# ML estimates for real and hypothetical materials (not calculations)

1. orthorhombic Ge₂ON₂ (Pnnm, no. 58), absolute temperature 300 K: ML-r²SCAN isotopically pure lattice thermal conductivity 43 W/(m·K)
2. hexagonal Ta₃Se₂As (P6₃/mmc, no. 194): ML-r²SCAN heat of formation -0.59 eV/atom
3. triclinic ordered CaZr₀.₂₅Ti₀.₇₅GeO₅ (P1̄, no. 2), neutral vacancy on the O sublattice, in the oxygen-rich limit: ML-r²SCAN defect formation enthalpy ΔHf 3.62 eV
4. amorphous Zr37Co36Hf27 oxide: ML-r²SCAN with HSE06's shift (remark: a learned potential made the glass; this method failed a lab check) estimated optical band gap Eg from the Tauc plot 4.30 eV
5. MoS₂ monolayer contacted by TiS₂: ML-r²SCAN+rVV10 with HSE06 band edges (remark: this method failed a lab check) n-type SBH 1.61 eV
6. trigonal CdAlAsS (P3m1, no. 156): ML-r²SCAN+rVV10, quasi-harmonic to first order αV/3 at 300 K (r2SCAN) 4.6 ×10⁻⁶ K⁻¹
7. hexagonal CsTa₄Zr₃N₈ (P6̄m2, no. 187), (0001)-oriented surface: ML-r²SCAN+rVV10 vacuum work function 2.17 eV
8. amorphous As19Si11Se33Te37: ML-r²SCAN+D3 (remark: a learned potential made the glass) estimated E_gap (excl. tail states) 1.34 eV
9. Ag2ZnSnS4 (I-42m), Mg on Sn's site: ML-DD-RSH-CAM (remark: further charges may be stable) trap level Et − Ev (0/-) 0.55 eV
10. amorphous Si32S20Se48: ML-HSE (remark: a learned potential made the glass) estimated E_gap (excl. tail states) 3.19 eV
11. stack with a mixed oxide of niobium (75%) and tin (25%) between amorphous SiO₂ and amorphous HfO₂: ML-r²SCAN (remark: a learned potential made the glass; this method failed a lab check; the HfO2 is largely crystalline) Vth shift -0.217 V
12. triclinic Li₉Pr₃GeSe₂S₃N₄ (P1̄, no. 2): ML-r²SCAN effective mass of electrons 0.97 m_e
13. hexagonal YCu₅(101̄0)/rock-salt CdO(100) stack: ML-r²SCAN+rVV10 with HSE06 band edges (remark: this method failed a lab check) n-type SBH -0.99 eV
14. orthorhombic Ca₂RhPdP₂ (Pmc2₁, no. 26): ML-GGA-PBEsol resistivity ρ at 300 K 72 μΩ cm
15. Si0.3125Ge0.6875/In0.25Al0.5625Ga0.1875As0.3125P0.6875 on Ge(001): ML-HSE06+SOC (remark: this method failed a lab check) CBO (second layer relative to the first layer) 0.12 eV
16. orthorhombic LiGe₃N₄ (Aea2, no. 41), temperature: 300: ML-r²SCAN Tr(κL)/3 of the isotopically pure material at 300 K (BTE, r2SCAN functional) 41 W/(m·K)
17. amorphous As₂₀Ge₂₆Sb₆Se₄₈: ML-r²SCAN+rVV10 (remark: a learned potential made the glass) energy of formation -0.10 eV/atom
18. rhombohedral Tl₆WO₁₂ (R3̄, no. 148): ML-r²SCAN electronic dielectric constant 7.00
19. amorphous B₀.₆₆La₀.₁₉Ti₀.₁₅O₁.₅₇₅: ML-r²SCAN (remark: a learned potential made the glass) low-frequency dielectric constant 10.3
20. tetragonal MgAs₄(100)/chalcopyrite MgGeP₂(110) heterojunction: ML-r²SCAN+rVV10 with HSE06 band edges VBO (film relative to the substrate) 0.58 eV
21. LuCuSeS (P3m1), (11-20) surface: ML-r²SCAN+rVV10 ionization energy 4.86 eV
22. SrCu2Al2 (I4/mmm): ML-r²SCAN, from the Fermi surface mean free-carrier plasma frequency ωpl 5.98 eV
23. rhombohedral Gd₂Te₂Se (R3̄m, no. 166): ML-r²SCAN electronic dielectric constant 7.92
24. hexagonal Zr (zirconium) (P6/mmm, no. 191), dilute Al dopant: ML-r²SCAN ΔH_sol (elemental solute reference) -0.75 eV